Estimates, from a fitted model

# ML-estimated average atomic volume [Å³]; ML-estimated Young's modulus [GPa]; ML-estimated total thermal conductivity [W/(m K)]
CuVH6O8: 9.25, 48.4, 1.9
Nd3HfSb5: 26.9, 99, 9
BaHf(GeSe3)3: 27.5, 41.0, 0.50
AlCoH8O4Cl4: 12.86, 29.3, 1.7
SrAlAu5: 19.49, 82, 21
DyInBr6: 32.4, 19.6, 0.67
Cr3B7IF13: 14.30, 31.1, 2.0
Ba16V5N19: 20.2, 71, 2.0